A fitted model's guesses for materials that may not exist

ML-r2SCAN run on Hf4Fe3 in P6/mmm finished: lowest plasma frequency ωp = 2.56 eV
ML-r2SCAN+rVV10 run on cubic cadmium selenide (100) on top of silicon carbide (110) (F-43m) finished: shortest film–substrate distance = 2.17 Å
ML-r2SCAN run on CrZrTe in P4/nmm, No. 129 (remark: probably metallic, and in good metals electrons carry most of the heat) finished: glass limit of κ_lat = 0.570 W/(m K)
ML-r2SCAN+rVV10 run on HfF4 in P21/c finished: V/N = 11.4 Å³/atom
ML-r2SCAN+rVV10 shifted to the HSE06 gap run on AuIrBr4 in C2/c finished: refractive index at a wavelength of 589 nm = 2.48
ML-r2SCAN run on AuSiP in R3m, No. 160, temperature: 300 K finished: percent of lattice heat conduction due to interband phonon tunneling = 0.0
ML-r2SCAN run on Sr2MgSn2 in C2/m finished: L* value = 77.0
ML-r2SCAN run on Pd3BiAs in Immm, No. 71 finished: interband contribution to ε2 at 1.25 eV = 33.6
ML-r2SCAN run on K3LiGeO4 in Pbca, No. 61 finished: ε_ion = 5.9
ML-r2SCAN run on NiPd6Bi in Fm-3m, No. 225 finished: largest atomic magnetic moment = 1.28 Bohr magnetons
ML-r2SCAN+rVV10 run on BaF2 in P212121, No. 19 finished: vib. free energy (298 K) = -19 meV atom⁻¹
ML-r2SCAN run on TaRh4Ge2 in Cmme, No. 67 finished: vl = 5.23 km s⁻¹